Estimates for ideal, clean interfaces

Fm-3m Ir2P(110) on Fm-3m TiC(100); estimated r²SCAN+rVV10; interfacial work of separation: 3.23 J/m²
Cu (001)/YF3 (010) stack; estimated r²SCAN+rVV10 (remark: this method failed a lab check: a work of adhesion's change between two substrates); interfacial work of separation: 0.43 J/m²
Pm-3m Mg3NF3(100) on P-3m1 Ag2BaS2(10-11); estimated r²SCAN+rVV10; interfacial work of separation: 0.85 J/m²
monoclinic BiVO4 (010) on a Ruddlesden-Popper Ba2ZrS4 (001) substrate; estimated r²SCAN+rVV10; interfacial work of separation: 0.94 J/m²